According to ML-r²SCAN+rVV10, the orthorhombic InAlSb₂(110) surface in Pna2₁, #33 has a surface energy σ of 0.59 J m-2.